Estimated by a model fitted to DFT

HfTe₂ (0001) (P3̄m1)/Ba₃SnO (111) (Pm3̄m) was studied in estimated r2SCAN+rVV10, where its ideal work of separation equals 1.2 J/m2. P6/mmm ThNi2(10-10) on Pm-3n Mo3Ga(100) was studied in estimated r2SCAN+rVV10, where its ideal work of separation equals 5.02 J/m2.